These calculated values have been blurred a little, so none is exact

Calculations on the S_O-P_Si complex in low quartz (silica) with approximate HSE06 yield a transition level above valence band (+1/-1) of 5.71 eV. With approximate HSE06, we obtain for the Si_Al-Ge_Al complex in wurtzite aluminum nitride a binding energy (positive if they attract) (between neutral defects) of 1.93 eV. With approximate r2SCAN, we obtain for interstitial germanium (Ge_i) diffusion in zinc-blende ZnSe (charge state 0) a migration barrier (in all three dimensions) of 0.91 eV. Calculations on Mg on Ti's site next to interstitial H in rutile TiO2 (space group P42/mnm) with approximate HSE06 (remark: sensitive to the host's soft mode; the host may rearrange around Mg_Ti–H_i(+1)) yield a transition level above valence band (+1/-1) of 0.43 eV. With approximate HSE06, we obtain for the C_N-Al_B complex in h-boron nitride (space group P63/mmc) a transition level above valence band (0/-1) of 2.21 eV. Calculations on the Vac_Te-Vac_Te complex in zinc-blende cadmium telluride (space group F-43m) with approximate HSE06 yield a binding energy (positive if they attract) (Fermi level at the valence band's top) of -1.31 eV. Calculations on interstitial manganese (Mn_i) diffusion in zinc-blende gallium antimonide (charge state +2, unpaired electrons: 5) with approximate r2SCAN yield a migration barrier (in all three dimensions) of 0.08 eV. With approximate HSE06, we obtain for the Vac_Mo-Ti_Mo complex in molybdenite (molybdenum disulfide) (space group P63/mmc) a binding energy (positive if they attract) (Ti_Mo(-1) + v_Mo(-1) → Ti_Mo–v_Mo(-2)) of 0.43 eV. With approximate HSE06, we obtain for O on C's site next to a vacancy of Si in 3C-SiC (space group F-43m) a transition level above valence band (+1/0) of 1.49 eV. Calculations on the Sc_Hf-F_O complex in m-hafnium oxide with approximate HSE06 (remark: at or just beyond a band edge in HSE06) yield a transition level above valence band (-1/-2) of 5.76 eV. Calculations on B on Ga's site next to interstitial Ga in wurtzite GaN (space group P63mc) with approximate HSE06 (remark: the host may rearrange around B_Ga–Ga_i(-1)) yield a transition level above valence band (0/-1) of 4.27 eV. With approximate HSE06, we obtain for the Vac_Hf-Si_Hf complex in zircon-type hafnium silicate a binding energy (positive if they attract) (Si_Hf(0) + v_Hf(0) → Si_Hf–v_Hf(0)) of 1.94 eV. Calculations on Ta migration by the interstitial mechanism in InGaAs2 (space group P-4m2) (ordered zinc-blende, charge +2, unpaired electrons: 1) with approximate r2SCAN (remark: The search reached its limit of time before it had tried every likely hop, so a lower path is likelier than usual) yield a migration barrier (within the (0 0 1) plane) of 1.02 eV. Calculations on the Vac_Mg-Ti_Mg complex in periclase (magnesium oxide) with approximate HSE06 yield a transition level above valence band (0/-1) of 3.9 eV. With approximate HSE06, we obtain for Al on C's site next to Mg on C's site in C (space group Fd-3m) a binding energy (positive if they attract) (between neutral defects) of 4.26 eV. Calculations on interstitial hydrogen (H_i) diffusion in hcp ruthenium with approximate r2SCAN yield a migration barrier (along [0 0 1]) of 0.85 eV.